# Output of a DFT surrogate for possibly hypothetical materials (not calculations)

[ML-r²SCAN] In₆CoB (indium cobalt boride) in R3̄m, no. 166: estimated energy band gap = 0.00 eV
[ML-r²SCAN] RhSBr in F4̄3m, no. 216: estimated energy band gap = 1.15 eV
[ML-r²SCAN] InYPdZn in P4mm: estimated energy band gap = 0.00 eV
[ML-r2SCAN+rVV10] LaGaTe₂ (lanthanum gallium telluride) in R3̄m, no. 166: estimated energy band gap = 0.51 eV